At the ML-HSE06 level, a neodymium-for-strontium substitution (Nd_Sr) in SrSnO3 (space group Pnma, #62) (remark: further charges may be stable; 4f levels left out) shows a (0/+) CTL above the VBM of 3.6 eV.
At the ML-r2SCAN level, crystalline Mo3Ti on a-ZrO2 (remark: a learned potential made the glass; this method failed a lab check) shows an effective work function of the metal on the dielectric of 3.8 eV.
According to ML-r2SCAN, a (010)-oriented surface of Pt8Cu2Ga (space group C2/m, #12) has a surface formation energy of 1.9 J m-2.
According to ML-r2SCAN with hybrid band edges, the InP–a-Ge0.6Ba0.4O1.6 interface (remark: a learned potential made the glass; this method failed a lab check) has a conduction-band offset ΔEc (Ge0.6Ba0.4O1.6 relative to InP) of 1.8 eV.
According to ML-r2SCAN, the (12-32) surface of FeV3O6 (space group R3) has a surface formation energy of 1.4 J m-2.
According to ML-HSE06+SOC, Si/AlAs0.4375P0.5625 on GaAs(001) (remark: this method failed a lab check) has a band offset CBM(AlAs0.4375P0.5625) − CBM(Si) of 0.4 eV.
According to ML-r2SCAN, a (1-10)-oriented surface of LuSc7In21Au3N32 (space group P1, #1) has a surface formation energy of 1.2 J m-2.
According to ML-r2SCAN, La4CoAu (space group C2/c, #15) has a Drude plasma frequency of 2.1 eV.